Within ML-r²SCAN+U shifted to the HSE06 gap, Cs2RbGaF6 (No. 71) is found to have a refractive index at long wavelengths of 1.481.
Within ML-r²SCAN+rVV10 shifted to the HSE06 gap, KZnBiSe3 (No. 11) is found to have a refractive index at long wavelengths of 2.78.